Neural-network predictions for real and hypothetical materials (not calculations):

Formula; Symmetry; System; Functional; Remark; Result
amorphous Ta14.1Si12.4Al7.4Sc1.4O47.2N17.5; -; -; ML-r²SCAN; a learned potential made the glass; formation energy per atom -2.40 eV/atom
Pd5In3 on Ga2AsP(110); -; -; ML-r²SCAN; -; energy per unit interface area 0.78 J m⁻²
Al(Ba) alloy at 550 K; -; -; ML-r²SCAN; -; free energy change per solute atom on segregation from the bulk to grain boundaries -2.25 eV
β-Al1.5Ga0.5O3/β-AlIn0.5Ga0.5O3 on β-Al1.25Ga0.75O3(−201); -; -; an ML model of a dielectric-dependent hybrid+SOC; this method failed a lab check; ΔEc (second layer relative to the first layer) -1.16 eV
triclinic V2FeSr2TlO10; P-1; neutral oxygen-site vacancy, O-rich limit; ML-r²SCAN; -; formation energy 1.77 eV
tetragonal Ga8PoSe8S3; I41md; neutral polonium-site vacancy, Po-rich limit; ML-r2SCAN+rVV10; -; formation energy 1.94 eV
orthorhombic Sr2Sn(100) on top of tetragonal CuGaS2(110), lattice match 2; -; -; ML-r2SCAN+rVV10; this method failed a lab check; W_sep 1.24 J m⁻²
trigonal Al7Pt12Yb2; P-3; (3-2-11) facet; ML-r²SCAN; -; vacuum work function 4.54 eV
monoclinic ordered ZnGa0.75Al1.25O4; P2; hydrogen interstitial; an ML model of the study of a defect (r2SCAN, against HSE06's band edges); further charges may be stable; formation energy of the defect with the Fermi level at mid-gap, under growth conditions that favour it 0.87 eV
Sn3Os in contact with amorphous Al2O3, interfacial oxygen 2 nm⁻²; -; -; ML-r²SCAN; "a learned potential made the glass; this method failed a lab check"; effective work function 4.57 eV
P-3m1 HfSe2(0001) on Ia-3 Sc2O3(100); -; -; ML-r2SCAN+rVV10 with HSE06 band edges; -; ΔEv (film relative to the substrate) 1.88 eV
YSb/diamond(111) interface; -; -; ML-r2SCAN with HSE06 band edges; this method failed a lab check; n-SBH 4.02 eV
Sb(0001)–PdSe2 monolayer interface; -; -; ML-r2SCAN+rVV10; -; work per unit area to rigidly separate the interface 0.32 J m⁻²
amorphous indium tin gallium silicon oxide (In0.4Sn0.38Ga0.17Si0.05O1.715); -; -; ML-r2SCAN+rVV10; a learned potential made the glass; material density 6.32 g/cm^3
cubic ordered Zn0.25Cd0.75Te; P-43m; vacancy-mediated cadmium self-diffusion, ion charge: 2, path: the easiest; ML-HSE06 on a learned potential's paths; -; diffusion energy barrier 1.06 eV
CoSi2(111)–PtTe2 monolayer interface; -; -; ML-r2SCAN+rVV10 with HSE06 band edges; this method failed a lab check; n-SBH 0.87 eV